ML estimates for possibly hypothetical materials.

## tetragonal Cu2 Mn1 Ni9 [P4/mmm, tetragonal]
ML-PBEsol + spin-orbit coupling results
ρ(300 K): 4.9 μΩ·cm

## cubic Al1 Ni1 Pt1 Rh1 [F-43m, cubic]
ML-PBEsol + spin-orbit coupling results
ρ(300 K): 17.2 μΩ·cm